Predictions of a model fitted to DFT for known or invented materials:

formula & space group & system & method & remark & result \\
\hline
Ta(111) contact to 1L-PbI2 & - & - & ML-r²SCAN+rVV10 with HSE06 band edges & this method failed a lab check & n-SBH -0.10 eV \\
K5ScF8 & P-1 & - & ML-HSE06 & - & predicted energy band gap 8.46 eV \\
Cd2Sn2As3P & C2 & (11-1) surface, from the bulk band edges & ML-r²SCAN+rVV10 & - & ionisation energy 5.02 eV \\
ZnGaFeGeN4 & Pc & (100) slab & ML-r2SCAN & - & γ_surf 1.72 J/m^2 \\
TlHf4Te5 & P-6m2 & - & ML-r²SCAN+rVV10 & - & B_0 73 GPa \\
Sc6SiS4 & C2/m & - & ML-r²SCAN, quasi-harmonic to first order & - & mean linear thermal expansion coefficient at room temperature from r2SCAN 10.8 ×10⁻⁶ K⁻¹ \\
K0.5Ag0.5TaO3/YSc0.25In0.75O3 on SrTiO3(001) & - & - & an ML model of a dielectric-dependent hybrid+SOC & this method failed a lab check & CBO (YSc0.25In0.75O3 − K0.5Ag0.5TaO3) 1.85 eV \\
ThSi3N & P-3m1 & (10-11) slab & ML-r2SCAN & - & γ_surf 1.26 J/m^2 \\
Ru7MnMg4 & P-3m1 & (11-20) slab & ML-RPBE & - & *CH3 adsorption energy ΔE from RPBE 0.47 eV \\
diiron arsenide & Amm2 & (120) slab & ML-r2SCAN & - & γ_surf 0.80 J/m^2 \\
trigonal Te(10-10)/pyrochlore Ca2Ta2O7(100) heterointerface, coincidence cell 2 & - & - & ML-r²SCAN+rVV10 with HSE06 band edges & - & VBO (Te − Ca2Ta2O7) 1.62 eV \\
CsGdCr2O8 & P-3m1 & - & ML-r2SCAN & - & predicted energy band gap 2.94 eV \\
La2S2O7 & Fd-3m & (100) slab & ML-r2SCAN & - & ionisation energy 5.26 eV \\
K8ZnTl10 & P4/nnc & - & ML-r2SCAN & - & B_0 13.9 GPa \\
Li3Al2MoO6 & I41/amd & - & ML-HSE06 & - & predicted energy band gap 3.69 eV \\
amorphous Ti76Al24 & - & - & ML-r2SCAN & a learned potential made the glass & energy of formation -0.11 eV per atom \\
C14H14N4 & P-1 & - & ML-HSE06 & - & predicted energy band gap 3.55 eV \\
Sr3SnNb8O24 & P1 & - & ML-r2SCAN & - & optical dielectric constant calculated with r2SCAN 5.15 \\
Rb2GdV2Te3O15 & R-3m & - & ML-r2SCAN & - & intraband plasma frequency 1.15 eV \\
Y4PdCu3 & Pmm2 & (001) slab & ML-r2SCAN & - & workfunction 2.91 eV \\
amorphous 33.3Al2O3–48.5PbO–18.2Nb2O5 (mol%) & - & - & ML-r²SCAN with HSE06's shift & a learned potential made the glass; this method failed a lab check & predicted Tauc-plot optical bandgap 3.92 eV \\
magnesium sulphite & P21/m & O-site Ga (Ga_O) & ML-r²SCAN+rVV10 with HSE06 band edges & further charges may be stable & acceptor ionization energy (-1/0) 3.68 eV \\
Ra8Zr5Ti3O24 & Pm & - & ML-G0W0 with spin-orbit coupling & - & predicted energy band gap 4.45 eV \\
interface of GaAs1−xSbx (x = 0.8125) with ZnxCd1−xSe (x = 0.375), coherently strained to (001)-oriented ZnTe & - & - & ML-HSE06+SOC & this method failed a lab check & CBO (Zn0.375Cd0.625Se − GaAs0.1875Sb0.8125) -0.30 eV \\